Estimates, from a fitted model

For each compound: ML-estimated formation enthalpy [eV/atom]; ML-estimated mean atomic volume [Å³]
Sn3Eu2Cl16: -1.63, 29.9
P4Br9Cl3: -0.57, 32.2
Al0.83Y0.17N: -1.64, 11.33
Al3Ag9Te6As2S6: -0.36, 25.1
TbMg3Ge6Ir7: -0.60, 16.35
CuH8SO8: -1.15, 8.77
PtI2: -0.16, 32.3
B2Co2Er: -0.57, 11.59
AlSi: 0.00, 18.38
Te5Ge3: -0.12, 31.6
CsAlH2CO5: -2.05, 12.64
AlCoPt2: -0.62, 13.66
LiSe2Mn: -0.94, 19.32
Ru4Au3: 0.19, 15.11
PtBe: -0.71, 11.25
LiPRh2: -0.77, 12.34
CsBrCl2: -1.27, 34.7
V2S5: -0.83, 18.28
Au2GaV: -0.16, 15.74
Ca17Ge5PtO17: -2.65, 16.85
AuCu2O2: -0.48, 13.28
NaNiS2O8 (C2/m): -1.64, 11.67
CdMn3N: -0.26, 12.89
Sn2Cu: -0.05, 21.2
Ba0.89Pt0.04Pd3.96P12: -0.50, 17.70
Cd2N6: 0.53, 14.73
Co2S3O12: -1.42, 12.23
InKF4: -2.90, 15.87
SrBF5 (Pmn21): -3.68, 12.47
CoH2WO5: -1.62, 10.32
Ca0.88Y0.12F2.18: -4.25, 13.15
IrF4: -1.48, 12.98